CrB/Si(001) stack, with segregated Ag by ML-r2SCAN with HSE06 band edges (remark: this method failed a lab check) => n-type SBH 0.57 eV
NbB/GaN(0001) stack by ML-r2SCAN with HSE06 band edges (remark: this method failed a lab check) => n-type SBH 1.01 eV
ScRh/SiGe(001) stack by ML-r2SCAN with HSE06 band edges (remark: this method failed a lab check) => n-type SBH 0.43 eV
Ni3Sn4/AlGaN2(000-1) stack by ML-r2SCAN with HSE06 band edges (remark: this method failed a lab check) => n-type SBH 2.28 eV
Ta2B/diamond(110) stack by ML-r2SCAN with HSE06 band edges (remark: this method failed a lab check) => n-type SBH 4.30 eV
V3Sn/SiGe(001) stack by ML-r2SCAN with HSE06 band edges (remark: this method failed a lab check) => n-type SBH 0.62 eV
Hf4CuSi4/F-terminated diamond(001) stack by ML-r2SCAN with HSE06 band edges (remark: this method failed a lab check) => n-type SBH 0.59 eV
TaV2/AlGaN2(0001) stack by ML-r2SCAN with HSE06 band edges (remark: this method failed a lab check) => n-type SBH 1.14 eV
Ti2In5 on AlN(0001) by ML-r2SCAN with HSE06 band edges (remark: this method failed a lab check) => n-type SBH 2.46 eV
WSi2/Ge(111) stack by ML-r2SCAN with HSE06 band edges (remark: this method failed a lab check) => n-type SBH 0.69 eV
Be4B/Si(001) stack by ML-r2SCAN with HSE06 band edges (remark: this method failed a lab check) => n-type SBH 0.44 eV
Er5Si3/Si(111) stack, with segregated N by ML-r2SCAN with HSE06 band edges (remark: this method failed a lab check; 4f levels left out) => n-type SBH 0.33 eV
NbS/BAs(001) stack by ML-r2SCAN with HSE06 band edges (remark: this method failed a lab check) => n-type SBH 1.31 eV
YRh5/O-terminated diamond(001) stack by ML-r2SCAN with HSE06 band edges (remark: this method failed a lab check) => n-type SBH 3.62 eV
V2H on 6H-SiC(0001) by ML-r2SCAN with HSE06 band edges (remark: this method failed a lab check) => n-type SBH 0.60 eV
Pt5Ga3 on Cd2SeTe(001) by ML-r2SCAN with HSE06 band edges (remark: this method failed a lab check) => n-type SBH 0.13 eV
YIn/ZnO(10-10) stack by ML-r2SCAN with HSE06 band edges (remark: this method failed a lab check) => n-type SBH -0.31 eV
TaPd3 on Ge(111) by ML-r2SCAN with HSE06 band edges (remark: this method failed a lab check) => n-type SBH 0.62 eV
LaGe/H-terminated diamond(001) stack by ML-r2SCAN with HSE06 band edges (remark: this method failed a lab check) => n-type SBH 3.36 eV
LaSe on AlN(000-1) by ML-r2SCAN with HSE06 band edges (remark: this method failed a lab check) => n-type SBH 2.96 eV
TaMoN/AlN(000-1) stack by ML-r2SCAN with HSE06 band edges (remark: this method failed a lab check) => n-type SBH 2.26 eV
Pt2Si on ZnO(0001) by ML-r2SCAN with HSE06 band edges (remark: this method failed a lab check) => n-type SBH -0.57 eV
IrTe2/Ge(001) stack by ML-r2SCAN with HSE06 band edges (remark: this method failed a lab check) => n-type SBH 0.64 eV
Lu5Si3 on Si(001), with segregated Se by ML-r2SCAN with HSE06 band edges (remark: this method failed a lab check) => n-type SBH 0.17 eV